Rough figures, taken from calculations and perturbed at random

Within approximate HSE06, a tantalum–zirconium defect pair (Ta_Hf–Zr_Hf) in o-HfO2 (space group Pca21) is found to have a complex binding energy (Fermi level in the middle of the gap, positive means attraction) of -0.06 eV. A carbon–magnesium defect pair (C_Al–Mg_Al) in alpha-Al2O3 was studied in approximate HSE06 (remark: C_Al–Mg_Al(-5) has rearranged away from the named sites; the host may rearrange around C_Al–Mg_Al(-5); some electrons of C_Al–Mg_Al(-5) may be the host's own; C_Al–Mg_Al(-5) may not be converged; the host may rearrange around C_Al(-3)), where its complex binding energy (C_Al[-3] + Mg_Al[-1] + e⁻ ⇌ (C_Al–Mg_Al)[-5], positive means attraction) equals -0.37 eV. A carbon–chlorine defect pair (C_Si–Cl_C) in 4H-SiC (space group P63mc) was studied in approximate HSE06 (remark: C_Si–Cl_C can rearrange into a lower defect), where its complex binding energy (C_Si[0] + Cl_C[+3] ⇌ (C_Si–Cl_C)[+3], positive means attraction) equals 1.42 eV.